Estimates for ideal, clean interfaces

## Cu₃Au(111) on top of C(0001) (graphite type)
surrogate r2SCAN+rVV10 results
remark: this method failed its lab check
interfacial work of separation: 0.41 J/m2

## P6/mmm YbSi2(11-21) on P4/nmm CaHCl(001)
surrogate r2SCAN+rVV10 results
remark: this method failed a lab check: work of separation
interfacial work of separation: 0.38 J/m2

## bcc Mo(100) deposited on rock-salt NaH(100)
surrogate r2SCAN+rVV10 results
remark: this method failed a lab check: work of separation
interfacial work of separation: 1.24 J/m2

## P-6m2 WN(0001) on P63/m Si3N4(0001)
surrogate r2SCAN+rVV10 results
remark: this method failed a lab check: work of separation
interfacial work of separation: 4.06 J/m2

## cubic VN(100) deposited on tetragonal WB(001)
surrogate r2SCAN+rVV10 results
interfacial work of separation: 2.65 J/m2

## hexagonal Pt₂Ge(101̄0) deposited on trigonal BaMg₂Sb₂(0001)
surrogate r2SCAN+rVV10 results
remark: this method failed a lab check: work of separation
interfacial work of separation: 1.95 J/m2

## hexagonal Hf₂S(0001) deposited on tetragonal HfSiS(001)
surrogate r2SCAN+rVV10 results
interfacial work of separation: 2.43 J/m2

## Fdd2 Y3Ge5(001) on P-6m2 WC(10-10)
surrogate r2SCAN+rVV10 results
interfacial work of separation: 2.85 J/m2